Estimates from a network trained on simulations for known or invented materials.

When GeFeTi(PO4)3 [R3c] is calculated with ML-r²SCAN+U shifted to the HSE06 gap, the refractive index perpendicular to the c axis at 589 nm is 1.79.